ML estimates.

Calculations on amorphous As29Sb5Se6S60 with an ML model of a learned potential yield a volumetric mass density of 3.12 g/cc. Calculations on amorphous S61Sc27Ti12 oxynitride with 6% N with an ML model of a learned potential yield a volumetric mass density of 3.15 g/cc. With an ML model of a learned potential, we obtain for amorphous (MgO)0.76(SiO2)0.24 a volumetric mass density of 2.85 g/cc. With an ML model of a learned potential, we obtain for amorphous Si77La13Ta10 oxide a volumetric mass density of 3.21 g/cc. With an ML model of a learned potential, we obtain for amorphous Ge13Sb15Te35Se37 a volumetric mass density of 5.04 g/cc. With an ML model of a learned potential, we obtain for amorphous As27Te39Se34 a volumetric mass density of 4.94 g/cc. With an ML model of a learned potential, we obtain for amorphous (SiO2)0.83(TiO2)0.17 a volumetric mass density of 2.31 g/cc. With an ML model of a learned potential, we obtain for amorphous Sr36Mg34Si30 oxynitride with 23% N a volumetric mass density of 3.58 g/cc. With an ML model of a learned potential, we obtain for amorphous Si42As18Se5S35 a volumetric mass density of 2.56 g/cc. With an ML model of a learned potential, we obtain for amorphous Si0.89Sc0.11O1.343N0.401 a volumetric mass density of 2.57 g/cc. With an ML model of a learned potential, we obtain for amorphous Ga13Ge20As25Se42 a volumetric mass density of 4.60 g/cc. With an ML model of a learned potential, we obtain for amorphous Sb29S34Se37 a volumetric mass density of 4.43 g/cc. Calculations on amorphous As34Ge14Te37S15 with an ML model of a learned potential yield a volumetric mass density of 4.69 g/cc. With an ML model of a learned potential, we obtain for amorphous (Sc2O3)0.58(La2O3)0.42 a volumetric mass density of 4.92 g/cc. With an ML model of a learned potential, we obtain for amorphous Y60Si28Mg12 oxide a volumetric mass density of 4.32 g/cc. With an ML model of a learned potential, we obtain for amorphous As27Te45Se28 a volumetric mass density of 5.05 g/cc. With an ML model of a learned potential, we obtain for amorphous As17Sb16Ga12Se55 a volumetric mass density of 4.83 g/cc. With an ML model of a learned potential, we obtain for amorphous Si0.6Al0.35Y0.05O1.643N0.105 a volumetric mass density of 2.60 g/cc. With an ML model of a learned potential, we obtain for amorphous Ge29Si8Sb39Se24 a volumetric mass density of 5.07 g/cc. Calculations on amorphous Si0.76La0.24O1.04N0.56 with an ML model of a learned potential yield a volumetric mass density of 3.71 g/cc. With an ML model of a learned potential, we obtain for melt-quenched amorphous Si0.47La0.43Ti0.1O1.78 a volumetric mass density of 4.35 g/cc. Calculations on amorphous Ge25As26Si10Se39 with an ML model of a learned potential yield a volumetric mass density of 4.26 g/cc. Calculations on amorphous Sb67Mg33 oxide with an ML model of a learned potential yield a volumetric mass density of 4.23 g/cc. Calculations on amorphous Te75S25 (at.%) with an ML model of a learned potential yield a volumetric mass density of 5.22 g/cc. With an ML model of a learned potential, we obtain for amorphous (La2O3)0.389(SiO2)0.542(TiO2)0.069 a volumetric mass density of 4.88 g/cc. With an ML model of a learned potential, we obtain for amorphous La48Al36Si8Ta8 oxide a volumetric mass density of 5.20 g/cc. Calculations on amorphous Sb65Ta35 oxide with an ML model of a learned potential yield a volumetric mass density of 5.25 g/cc. With an ML model of a learned potential, we obtain for amorphous Ge41As9Te50 a volumetric mass density of 5.32 g/cc. Calculations on amorphous Ge6As17Sb69S8 with an ML model of a learned potential yield a volumetric mass density of 5.63 g/cc. With an ML model of a learned potential, we obtain for amorphous (Y2O3)0.27(SiO2)0.54(Al2O3)0.124(Ta2O5)0.066 a volumetric mass density of 4.11 g/cc. Calculations on amorphous Si0.76Mg0.24O1.557N0.135 with an ML model of a learned potential yield a volumetric mass density of 2.44 g/cc. With an ML model of a learned potential, we obtain for amorphous As11Te45Se44 a volumetric mass density of 5.03 g/cc.